Properties predicted by machine learning for possibly hypothetical materials (not calculations).

- largely disordered RhZr on amorphous Al2O3: ML-r²SCAN (remark: a learned potential made the glass; this method failed a lab check) effective work function 3.71 eV
- amorphous Hf69Ta22Zn9 oxide: ML-r²SCAN (remark: a learned potential made the glass) static dielectric constant 19.2
- Mg3NF3 (P2_1/m, No. 11): ML-HSE06 predicted band gap 4.41 eV
- In2TeO6 (P321, No. 150), As-for-Te substitution (As_Te), under the most favorable growth conditions for the defect: ML-r²SCAN with HSE06 band edges (remark: further charges may be stable) formation energy with Fermi level in mid gap 2.03 eV
- CaBePBr (R-3m): ML-HSE06 predicted band gap 2.40 eV
- amorphous Sn55W24In15Zn6 oxide: ML-r²SCAN+rVV10 (remark: a learned potential made the glass) Young's modulus 97 GPa
- film of Sn(101) on YSb(100): ML-r²SCAN+rVV10 (remark: this method failed a lab check) work of separation 0.87 J/m²
- (110)-oriented Ti5GeSi2 surface (I4/mcm, No. 140): ML-r²SCAN work function 4.05 eV